Machine-learning estimates for materials that may not exist

ML-DFT-r2SCAN run on Li13Rh3 (space group Amm2, orthorhombic) finished: bulk elastic modulus = 29.7 GPa
ML-DFT-r2SCAN run on BaSc2Fe4As13 (space group Im-3) finished: bulk elastic modulus = 103 GPa